ML estimates for materials that may not exist:

compound & space group & system & theory & remark & result \\
\hline
tetragonal GaAlAs$_2$ & P$\bar{4}$m2 & As self-interstitial (As$_\text{i}$) & ML-r2SCAN with HSE06 band edges & further charges may be stable & (1-/0) acceptor level above the valence band 1.03 eV \\
orthorhombic Y$_3$ScO$_6$(100) slab & Pnnm & - & ML-DFT-r2SCAN & - & IP 5.93 eV \\
α-SrTa$_2$O$_6$ (100) with a zircon-type HfSiO$_4$ (101) overlayer & - & - & ML-r2SCAN+rVV10 & this method failed a lab check & ideal work of separation 1.75 J m-2 \\
amorphous C$_{33}$N$_{23}$Si$_{31}$B$_{13}$ (mass density 2.899 g cm⁻³) & - & - & ML-r2SCAN+rVV10 & a learned potential made the glass & energy of formation from the elements -0.21 eV per atom \\
orthorhombic BaBiN & Cmcm & - & ML-r2SCAN+rVV10 & - & ΔE$_f$ -0.66 eV per atom \\
trirutile ZnSb$_2$O$_6$ (101) with a tetragonal MoO$_2$ (100) overlayer & - & - & ML-r2SCAN+rVV10 with HSE06 band edges & this method failed a lab check & n-type barrier height -0.10 eV \\
tetragonal Al$_{16}$C$_8$TeS$_7$(103) slab & I$\bar{4}$ & - & ML-r2SCAN+rVV10 & - & surface formation energy 1.76 J m-2 \\
Ga$_{0.3125}$In$_{0.6875}$As/In$_{0.25}$Al$_{0.125}$Ga$_{0.625}$As heterojunction on GaAs(001) & - & - & ML-HSE06 with spin–orbit coupling & this method failed a lab check & valence-band offset (In$_{0.6875}$Ga$_{0.3125}$As minus In$_{0.25}$Al$_{0.125}$Ga$_{0.625}$As) 0.21 eV \\
MgCa3O4 & Pmn21 & - & ML-DFT-r2SCAN & - & electronic dielectric constant 3.09 \\
orthorhombic TlAl$_3$I$_4$ & Cmmm & - & ML-DFT-HSE06 & - & estimated energy gap 1.12 eV \\
In0.1875Ga0.8125N/In0.25Al0.5Ga0.25N on ZnO(10−10) & - & - & ML-HSE06 with spin–orbit coupling & this method failed a lab check & conduction-band offset (In$_{0.25}$Al$_{0.5}$Ga$_{0.25}$N minus In$_{0.1875}$Ga$_{0.8125}$N) 0.34 eV \\
monoclinic Sr$_2$AgMoO$_6$ & P2$_1$/m & - & ML-HSE06 with spin-orbit coupling where it matters, averaged at 300 K, over all directions & - & ⟨m$_h$*⟩ (HSE06) 1.25 m_e \\
CaCrO4 & Cmcm & (111) surface, from the bulk band edges & ML-DFT-HSE06 & - & IP 8.61 eV \\
single-layer PbI$_2$ supported on Cr (110) & - & - & ML-r2SCAN+rVV10 & - & unrelaxed work of separation W$_{sep}$ 2.32 J m-2 \\
orthorhombic LiCoN & Pnma & neutral N vacancy defect (Vac$_\text{N}$), N-rich & ML-DFT-r2SCAN & - & formation energy 2.07 eV \\
amorphous Ga7Si7Te59S27 & - & - & ML-r2SCAN+D3 & a learned potential made the glass & estimated energy gap excluding band tails 1.08 eV \\
amorphous As$_{47}$In$_{13}$S$_{40}$ & - & - & ML-r2SCAN+rVV10 & a learned potential made the glass & energy of formation from the elements -0.16 eV per atom \\
rhombohedral Ca$_5$Ta$_4$Fe$_2$Sb$_3$Rh$_5$ & R3m & - & ML-DFT-r2SCAN & - & elastic shear modulus 57 GPa \\
SnWS2 & P63/mmc & - & ML-DFT-r2SCAN & - & elastic shear modulus 35.3 GPa \\
monoclinic CsLi$_7$Zr$_2$Sc$_2$VN$_9$ & P2$_1$/m & - & ML-r2SCANh & - & static dielectric constant ε$_0$ 22.1 \\
rhombohedral Ho$_{15}$B$_7$Se$_6$S$_{12}$ & R$\bar{3}$m & - & ML-r2SCAN+rVV10 & - & ΔE$_f$ -1.89 eV per atom \\
amorphous Ga$_4$Y$_7$Se$_{89}$ & - & - & an ML model of a learned potential & - & mass density 4.24 g/cc \\
cubic ZnSe (110) covered by NaCl-type KI (100) & - & - & ML-r2SCAN+rVV10 with HSE06 band edges & - & valence-band offset (KI minus ZnSe) -0.53 eV \\
amorphous Si90Y6W4 oxynitride with 37% N & - & - & ML-r2SCAN+rVV10 & a learned potential made the glass & mass density 3.03 g/cc \\
monoclinic TlMg$_5$Cd$_2$CoS$_8$(001) slab & P2/m & - & ML-DFT-r2SCAN & - & IP 4.00 eV \\
cubic Ti$_3$Al$_4$V$_3$Ni$_2$C$_2$(110) slab & Fd$\bar{3}$m & - & ML-DFT-r2SCAN & - & surface formation energy 2.54 J m-2 \\
tetragonal Sr$_2$GaTaO$_6$ & I4/m & Cl-for-O substitution (Cl$_\text{O}$) & ML-r2SCAN with HSE06 band edges & further charges may be stable & (0/1+) donor level above the valence band 4.80 eV \\
orthorhombic Zr$_3$Ge$_7$O$_{20}$ & Cmmm & - & ML-DFT-r2SCAN & without LO-TO splitting & maximum zone-center phonon frequency (no LO-TO splitting) 847 1/cm \\
rhombohedral TlCrSe$_3$ & R3m & - & ML-DFT-HSE06 & - & estimated energy gap 0.00 eV \\
orthorhombic Ba$_3$CaB$_8$O$_{16}$ & Pba2 & - & ML-DFT-r2SCAN & - & ΔE$_f$ -2.93 eV per atom \\
triclinic Zr$_2$CuAgO$_5$ & P$\bar{1}$ & - & ML-DFT-HSE06 & - & static dielectric constant ε$_0$ 16.4 \\
cubic InP (110) with a monoclinic La$_2$SiO$_5$ (100) overlayer & - & - & ML-r2SCAN+rVV10 & this method failed a lab check & ideal work of separation 0.80 J m-2 \\